Compound	Space group	Theory	Electron polaron binding [meV]
rhombohedral calcium nickel oxide (Ca4NiO6)	No. 167	ML-r2SCAN+U	219